Estimates for ideal, clean interfaces

| Compound | Theory | Remark | Interface separation energy [J/m2] |
|---|---|---|---|
| Pm-3m SrTiO3(100) on Cmcm La3TaO7(001) | ML-estimated r2SCAN+rVV10 | - | 1.9 |
| Ni₂In₃ (0001) with a NiS (112̄0) overlayer | ML-estimated r2SCAN+rVV10 | - | 1.63 |
| TbAs (100) with a Mo₂B (001) overlayer | ML-estimated r2SCAN+rVV10 | - | 2.78 |
| CrO₂ (110) with a NiAl (110) overlayer | ML-estimated r2SCAN+rVV10 | - | 2.21 |
| Hf₂Ge (112) with a LaRh₂ (111) overlayer | ML-estimated r2SCAN+rVV10 | - | 3.93 |
| TaC (100) with a TaAs₂ (101̄) overlayer | ML-estimated r2SCAN+rVV10 | - | 1.09 |
| CuBr (100) with a CoCr₂O₄ (100) overlayer | ML-estimated r2SCAN+rVV10 | - | 1.09 |
| Cu (110) with a CuAl₂ (211) overlayer | ML-estimated r2SCAN+rVV10 | - | 3.04 |
| NdHg (111) with a TaO₂ (110) overlayer | ML-estimated r2SCAN+rVV10 | - | 2.05 |
| I-4 BPO4(100) on Fm-3m LiI(100) | ML-estimated r2SCAN+rVV10 | - | 0.28 |
| YRh₂ (110) with a LuMg (110) overlayer | ML-estimated r2SCAN+rVV10 | - | 3.65 |
| Bi₂GeO₅ (110) with a HfSi₂ (021) overlayer | ML-estimated r2SCAN+rVV10 | this method failed a lab check: work of separation | 1.16 |
| PdTe (101̄0) with a LiTl (110) overlayer | ML-estimated r2SCAN+rVV10 | - | 1.21 |
| Pm-3n Mo3Si(100) on Fm-3m Cs2TeBr6(100) | ML-estimated r2SCAN+rVV10 | this method failed a lab check: work of separation | 0.57 |
| V₃B₂ (100) with an Al (110) overlayer | ML-estimated r2SCAN+rVV10 | - | 4.08 |
| HfRu (111) with an YMg (100) overlayer | ML-estimated r2SCAN+rVV10 | - | 4.01 |